Wherever a method is named below, the value is a machine-learned estimate of what it would give, not a calculation or measurement. Some random noise has been added.

Note that the ML-predicted r2SCAN+rVV10 work of separation after relaxation for the Pd(001)/cubic perovskite-type SrMoO3(110) stack with B at 5.6 atoms per nm² between the layers (remark: this method has passed no lab check, and failed one on pairs that react) is 1.64 J/m2.
We report the ML-predicted HSE06 defect-defect binding energy for the nearest-neighbour configuration of one B atom in an interstitial position and one C atom in place of a host Ce atom in fluorite CeO2 (remark: all defects neutral) as 4.21 eV.
For reference, the ML-predicted r2SCAN interface segregation energy for a single Ti interstitial at the junction of amorphous In0.9P0.1O1.6 and Si(001) (remark: an idealized interface; a learned potential made the glass) is -2.2 eV.
Note that the ML-predicted r2SCAN+rVV10 relaxed work of separation for Mo(110) on Pd2Si(10-11) (Fe2P structure) with S at a dose of 3.5e14 cm^-2 where the two meet (remark: this method has passed no lab check, and failed one on pairs that react) is 1.95 J/m2.
In this work, the segregation energy for the Ta_i defect at the plane of contact between Mo3Ge and Si(111) (remark: an idealized interface) at the ML-predicted r2SCAN level is about -2.54 eV.
With ML-predicted r2SCAN+rVV10, the relaxed separation work (lower of the values for leaving the impurity on the film or on the substrate) for an interface holding 10.3 atoms/nm² of H between NiAl(110) and rock salt-type NbN(001) (remark: this method has passed no lab check, and failed one on pairs that react) is 0.9 J/m².
Entry for Bi on the O sublattice immediately neighbouring a single Bi atom replacing O in HfZrO4 (Pc): ML-predicted HSE06 defect-pair binding energy (all species neutral, positive for attraction) = 1.10 eV.
The ML-predicted r2SCAN number for the interfacial work of separation of Cu3Au(111) on rock salt-type MgO(001) with 1.1e15 C atoms per square centimetre between them (remark: not checked against measurements) is 0.24 J/m2.
[ML-predicted r2SCAN] The impurity-modified work of separation for Na(110)/Al2O3(0001) (corundum structure) with 10.2 H atoms per square nanometre between film and substrate (remark: not checked against measurements) is about 1.5 J/m2.
Result for interstitial Hf located at the Si(001)/Y3Au2 (relaxed from COD 2018283) boundary (remark: an idealized interface), ML-predicted r2SCAN level, best-site segregation energy: about -3.03 eV.
For reference, the ML-predicted r2SCAN interfacial segregation energy (energy at the preferred interface site, taking the semiconductor interior as zero) for the Y5Ge3 (Mn5Si3 type)/Si(001) interface with an extra Ti atom between lattice sites (remark: an idealized interface) is -1.2 eV.
The solute segregation energy (energy with the dopant at its preferred interface site less that with it in the semiconductor) obtained with ML-predicted r2SCAN for Cd on Ge(001) with N on a host lattice site at the interface (remark: an idealized interface) is about -1.13 eV.
Within the ML-predicted HSE06 approximation, the pair binding energy for the nearest-neighbour configuration of the Sb_O substitutional defect and a single Si atom replacing Ce in CeO2 (Fm-3m) (remark: all defects neutral) takes the value 5.9 eV.
Method: ML-predicted HSE06; property: interstitial trapping energy; structure: germanium containing a single H interstitial attached to the dopant-decorated vacancy Sb2V (remark: all defects neutral); value: 2.00 eV.
Note on one Sc atom in an interstitial position in the interfacial region of LaCu2/Si(001) (remark: an idealized interface): interfacial segregation energy (energy at the preferred interface site, taking the semiconductor interior as zero) with ML-predicted r2SCAN is about -3.1 eV.
The ML-predicted r2SCAN functional places the work of separation for the Rh(001)/fluorite-type ThO2(111) boundary decorated with B at 7.4 atoms per nm² (remark: not checked against measurements) at 1.26 J/m².
